Surrogate-model predictions

When monoclinic TaSb2(10-1)/tetragonal Nb3Si2(110) is calculated with ML-predicted r²SCAN+rVV10, the work of interfacial separation is 3.2 J/m^2.
When trigonal Ni2In3(01-11)/hexagonal MoS2(0001) is calculated with ML-predicted r²SCAN+rVV10 (remark: this method failed a lab check: work of separation), the work of interfacial separation is 0.5 J/m^2.
We ran ML-predicted r²SCAN+rVV10 on Pm-3m Ba3SnO(111) on P63/mcm Ti5Si3(0001) and found that its work of interfacial separation is 2.3 J/m^2.
We ran ML-predicted r²SCAN+rVV10 on wolframite-type ZnWO4(010)/tetragonal MnF2(100) and found that its work of interfacial separation is 0.6 J/m^2.
When cubic Nb3Sn(110)/face-centered cubic Au(100) is calculated with ML-predicted r²SCAN+rVV10, the work of interfacial separation is 4.1 J/m^2.
We ran ML-predicted r²SCAN+rVV10 on chalcopyrite MgGeP2(001)/tetragonal Si3Ge(210) [diamond structure (310)] and found that its work of interfacial separation is 2 J/m^2.
We ran ML-predicted r²SCAN+rVV10 on F-43m SiGe(110) on I-42d CuAlSe2(110) and found that its work of interfacial separation is 1.7 J/m^2.
When hexagonal Ru(10-11)/monoclinic ZrSe3(001) is calculated with ML-predicted r²SCAN+rVV10 (remark: this method failed a lab check: work of separation), the work of interfacial separation is 2.1 J/m^2.
We ran ML-predicted r²SCAN+rVV10 on hexagonal NbSe2(0001)/cubic TaIr3(111) and found that its work of interfacial separation is 1.9 J/m^2.
When Fd-3m YRh2(110) on Fm-3m ZrB12(110) is calculated with ML-predicted r²SCAN+rVV10, the work of interfacial separation is 4.8 J/m^2.
When NaCl-type InTe(111)/hexagonal Hf5Si3(0001) is calculated with ML-predicted r²SCAN+rVV10, the work of interfacial separation is 3.1 J/m^2.
We ran ML-predicted r²SCAN+rVV10 on cubic MgAg(100)/hexagonal Hf(0001) and found that its work of interfacial separation is 2.8 J/m^2.
When V(110) bonded to Ca-terminated CaSnO3(010) (orthorhombic perovskite type) is calculated with ML-predicted r²SCAN+rVV10 (remark: this method failed a lab check: a work of adhesion's change between two substrates), the work of separation (WoS) is 1.8 J/m^2.
We ran ML-predicted r²SCAN+rVV10 on Im-3m W(100) on P-6m2 GaSe(0001) (remark: this method failed a lab check: work of separation) and found that its work of interfacial separation is 1.5 J/m^2.
When Cmm2 V2MoO8(010) on C2/m AlNbO4(001) is calculated with ML-predicted r²SCAN+rVV10, the work of interfacial separation is 1.6 J/m^2.
When tetragonal SrGa4(101)/hexagonal BaAg5(10-10) is calculated with ML-predicted r²SCAN+rVV10, the work of interfacial separation is 2 J/m^2.